# Neural-network predictions for materials that may not exist

Ir(111)/B2O3(01−11) by ML-r²SCAN+rVV10 (remark: this method failed a lab check) -> work of separation 0.4 J/m²
Tl(0001)/VSi-terminated V3Si(001) by ML-r²SCAN+rVV10 (remark: this method failed a lab check) -> work of separation 1.8 J/m²
CuPd(110)/TaSi2(0001) by ML-r²SCAN+rVV10 (remark: this method failed a lab check) -> work of separation 4.2 J/m²
Zn(0001)/HfN(110) by ML-r²SCAN+rVV10 (remark: this method failed a lab check) -> work of separation 2.5 J/m²
Mo(110)/Mo-terminated SrMoO3(001) by ML-r²SCAN+rVV10 (remark: this method failed a lab check) -> work of separation 3.2 J/m²
Ir(001) on Ti-ended Ti2SC(0001) (211 MAX structure) by ML-r²SCAN+rVV10 (remark: this method failed a lab check) -> work of separation 6.3 J/m²
Cu3Au(111)/W2C(111) by ML-r²SCAN+rVV10 (remark: this method failed a lab check) -> work of separation 3.0 J/m²
Ir(111)/Sr-terminated SrHfO3(101) by ML-r²SCAN+rVV10 (remark: this method failed a lab check) -> work of separation 1.0 J/m²
Cu(111)/MgF2(101) by ML-r²SCAN+rVV10 (remark: this method failed a lab check) -> work of separation 0.5 J/m²
Cu(001)/Pd2Si(10−11) by ML-r²SCAN+rVV10 (remark: this method failed a lab check) -> work of separation 2.8 J/m²
Ba(110)/corundum-structured Ga2O3(01−12) by ML-r²SCAN+rVV10 (remark: this method failed a lab check) -> work of separation 2.0 J/m²
Ba(110)/TiB(210) by ML-r²SCAN+rVV10 (remark: this method failed a lab check) -> work of separation 1.8 J/m²
Rh(001)/Ta2C(01−11) by ML-r²SCAN+rVV10 (remark: this method failed a lab check) -> work of separation 5.2 J/m²
Nb(110)/layered boron nitride-structured BN(0001) by ML-r²SCAN+rVV10 (remark: this method failed a lab check) -> work of separation 0.7 J/m²
Au(001)/TiC(110) by ML-r²SCAN+rVV10 (remark: this method failed a lab check) -> work of separation 2.9 J/m²
TiN(001)/Al2SiO5(001) by ML-r²SCAN+rVV10 (remark: this method failed a lab check) -> work of separation 1.1 J/m²
Be(0001) on KBr(001) (rock salt structure) by ML-r²SCAN+rVV10 (remark: this method failed a lab check) -> work of separation 0.2 J/m²
V(110)/Ca-terminated CaTiO3(010) by ML-r²SCAN+rVV10 (remark: this method failed a lab check) -> work of separation 1.8 J/m²
TiN(001)/α-silicon nitride-structured Si3N4(0001) by ML-r²SCAN+rVV10 (remark: this method failed a lab check) -> work of separation 1.9 J/m²
Sc(0001)/SrO(110) by ML-r²SCAN+rVV10 (remark: this method failed a lab check) -> work of separation 1.9 J/m²
Pd(001) on ZnF2(100) (rutile structure) by ML-r²SCAN+rVV10 (remark: this method failed a lab check) -> work of separation 0.7 J/m²
Ni(111) on B-ended NbB2(0001) (aluminium diboride structure) by ML-r²SCAN+rVV10 (remark: this method failed a lab check) -> work of separation 4.5 J/m²
Sr(111)/C54-structured TiSi2(001) by ML-r²SCAN+rVV10 (remark: this method failed a lab check) -> work of separation 1.7 J/m²
CuAu(101)/AlN(11−20) by ML-r²SCAN+rVV10 (remark: this method failed a lab check) -> work of separation 1.6 J/m²
Ni(111) on MoB2(01−12) (rhombohedral MoB2 structure) by ML-r²SCAN+rVV10 (remark: this method failed a lab check) -> work of separation 4.0 J/m²
CuPd(110)/zinc blende-structured SiC(110) by ML-r²SCAN+rVV10 (remark: this method failed a lab check) -> work of separation 3.2 J/m²
CuZn(110)/PbO(001) by ML-r²SCAN+rVV10 (remark: this method failed a lab check) -> work of separation 0.5 J/m²
CuPd(110) on LaScO3(100) (orthorhombic perovskite structure) by ML-r²SCAN+rVV10 (remark: this method failed a lab check) -> work of separation 1.4 J/m²
TiN(001)/LaAlO3(11−20) by ML-r²SCAN+rVV10 (remark: this method failed a lab check) -> work of separation 1.1 J/m²
CuZn(110)/Sn-terminated CaSnO3(010) by ML-r²SCAN+rVV10 (remark: this method failed a lab check) -> work of separation 1.5 J/m²
Pb(001)/ZnF2(100) by ML-r²SCAN+rVV10 (remark: this method failed a lab check) -> work of separation 0.3 J/m²
AgMg(110)/MoN(0001) by ML-r²SCAN+rVV10 (remark: this method failed a lab check) -> work of separation 2.4 J/m²